Values estimated by a neural network for real and hypothetical materials (not simulated directly):

crystal; space group; functional; hydrostatic bulk modulus [GPa]
BaNiUS3; Cmcm; ML-r2SCAN+rVV10; 63
TiWNi6; Pmm2; ML-r2SCAN; 241
CH8BLiAs2O; C2/c; ML-r2SCAN+rVV10; 11
YMg2Au4Sn; R-3m; ML-r2SCAN; 83
Sc3CoRu2; P4/mmm; ML-r2SCAN; 129
Se4H7ONICl; P-1; ML-r2SCAN+rVV10; 15
La2HoNF; I-4m2; ML-r2SCAN; 70
Sr2Sn6Fe; C2/m; ML-r2SCAN; 43
Zr2TiN3; Immm; ML-r2SCAN; 263
Rh2AlSn; Fm-3m; ML-r2SCAN; 188
NdCuAl; P-62m; ML-r2SCAN; 77
Ba2Be6InAu; R-3; ML-r2SCAN; 52
YLaGa; Pnma; ML-r2SCAN; 48
Ru4Si; I4/m; ML-r2SCAN; 294
Sr(GeO)2(HfO4)2; Fdd2; ML-r2SCAN+U; 134
FeSF; P41212; ML-r2SCAN; 71